Formula  Method  Remark  V_t shift [V]
amorphous SiO2/HfO2 stack with an oxide layer whose cations are 50% actinium and 50% promethium  ML-r2SCAN meta-GGA  a learned potential made the glass; this method failed a lab check; the HfO2 is largely crystalline  -0.58